Calculated results with some random noise added

- MgO in Fm-3m, Ti migration by the vacancy mechanism, rock-salt, on Mg's site, paired with a vacancy of Mg, charge 0: approximate r2SCAN migration barrier for 3D diffusion 3.13 eV
- BN in F-43m, Pd migration by the interstitial mechanism, zinc-blende, charge +2, unpaired electrons: 2: approximate HSE06 (remark: If the spin changes on the way, to 0 unpaired electrons, the barrier in r2SCAN could be as low as 2.29 eV; In HSE06 the form with 0 unpaired electrons is 0.10 eV lower, and its own barrier is 2.36 eV) migration barrier for 3D diffusion 2.31 eV
- SiC in P63mc, Sb migration by the vacancy mechanism, 4H, on Si's site, paired with a vacancy of Si, charge -2, unpaired electrons: 1: approximate r2SCAN Em (along [1 2 0] and possibly other directions) 3.02 eV
- Sc2O3 in Ia-3, Br migration by the interstitial mechanism, bixbyite, charge -1: approximate r2SCAN (remark: In r2SCAN a form with the displaced host atom further from the guest, or the host further rearranged, lies up to 1.2 eV below the lowest compact form) migration barrier for 3D diffusion 1.49 eV
- rutile titanium dioxide, Mn_i diffusion, 3+ charge state, unpaired electrons: 4: approximate r2SCAN migration energy along [0 0 1] 0.51 eV
- bixbyite yttrium oxide, diffusion of the S_O-V_O complex, neutral charge state: approximate r2SCAN (remark: At the highest saddle the closed shell isn't the lowest electronic state) migration barrier for 3D diffusion 2.28 eV
- Ga2O3 in C2/m, Fe migration by the interstitial mechanism, β-phase, charge +2, unpaired electrons: 4: approximate HSE06 migration energy along [0 1 0] 0.26 eV
- Al2O3 in R-3c, Ta migration by the interstitial mechanism, corundum, charge +2, unpaired electrons: 1: approximate r2SCAN migration energy along [0 0 1] 2.6 eV